Estimated by a model fitted to DFT

1. SiC in F-43m, Ta migration by the vacancy mechanism, 3C, on Si's site, paired with a vacancy of Si, charge +1: surrogate HSE06 migration barrier 6.08 eV
2. corundum Al2O3, diffusion of interstitial Ge, 2+ charge state: ML-predicted r²SCAN migration barrier 2.44 eV